Compound, Space group, Theory, Bulk modulus [GPa]
Rb3YGa6CoN9, "P-43m, #215", ML-r²SCAN, 126
Ba4Ca4HfInMo6, R3, ML-r²SCAN, 31
HgNi2Se4 (mercury nickel selenide), "P-1, #2", ML-r²SCAN, 34
SrCo2SbF8, "P-1, #2", ML-r2SCAN+U, 58
Ti2Mn10V15Rh7 intermetallic, "I4132, #214", ML-r²SCAN, 135
Sr2FeNbSe6 (strontium iron niobium selenide), "P21/c, #14", ML-r2SCAN+U, 51
Y2PdGa6 intermetallic, "Fm-3m, #225", ML-r²SCAN, 90
Mg2Ga2BiP4 (magnesium gallium bismuth phosphide), "Ibam, #72", ML-r²SCAN, 60